Estimated by a model fitted to DFT

When monoclinic tantalum pentoxide (100)/hexagonal aluminum nitride (11-20) is calculated with ML-r2SCAN+rVV10, the interface separation energy is 2.77 J/m^2.
We ran ML-r2SCAN+rVV10 on cadmium (0001)/magnesium silicon nitride (100) (β-NaFeO2 structure) (remark: this method failed its lab check) and found that its work of interfacial separation per unit area is 1.03 J/m^2.
We ran ML-r2SCAN+rVV10 on hexagonal ruthenium (0001)/tetragonal tin (110) and found that its interface separation energy is 3.08 J/m^2.
When rock-salt thorium monophosphide (100)/cubic strontium zirconate (100) is calculated with ML-r2SCAN+rVV10 (remark: this method failed a lab check: work of separation), the interface separation energy is 2.03 J/m^2.
When Pnma Ni3B(010) on Fd-3m YNi2(111) is calculated with ML-r2SCAN+rVV10, the interface separation energy is 4.28 J/m^2.
We ran ML-r2SCAN+rVV10 on hexagonal nickel arsenide (10-11)/hexagonal titanium (10-10) and found that its interface separation energy is 4.13 J/m^2.
When tetragonal MnPd (101)/orthorhombic Ag3Sn (100) is calculated with ML-r2SCAN+rVV10, the interface separation energy is 2.35 J/m^2.
When tetragonal titanium diantimonide (101)/orthorhombic ruthenium diboride (001) is calculated with ML-r2SCAN+rVV10, the interface separation energy is 2.73 J/m^2.
When tetragonal Ti5Te4 (100)/tetragonal strontium molybdate (112) is calculated with ML-r2SCAN+rVV10 (remark: this method failed a lab check: work of separation), the interface separation energy is 0.38 J/m^2.
We ran ML-r2SCAN+rVV10 on CsCl-type TmTl (111)/bcc tungsten (100) and found that its interface separation energy is 3.24 J/m^2.
When AlB2-type yttrium disilicide (11-20)/hexagonal ZrNi3 (10-10) is calculated with ML-r2SCAN+rVV10, the interface separation energy is 3.32 J/m^2.
We ran ML-r2SCAN+rVV10 on F-43m CdSe(100) on Ima2 Ba2In2O5(100) and found that its interface separation energy is 2.28 J/m^2.
We ran ML-r2SCAN+rVV10 on P63/mmc Ru(0001) on Fm-3m K2SnCl6(110) (remark: this method failed a lab check: work of separation) and found that its interface separation energy is 0.81 J/m^2.
We ran ML-r2SCAN+rVV10 on cubic titanium carbide (100)/hexagonal samarium (0001) and found that its interface separation energy is 2.65 J/m^2.
When ruthenium aluminide (110)/magnesium titanate (0001) (ilmenite structure) is calculated with ML-r2SCAN+rVV10 (remark: this method failed a lab check: a work of adhesion's change between two substrates), the work of interfacial separation per unit area is 0.94 J/m^2.
We ran ML-r2SCAN+rVV10 on α2-Ti3Al (0001)/orthorhombic yttrium monosilicide (010) and found that its interface separation energy is 2.26 J/m^2.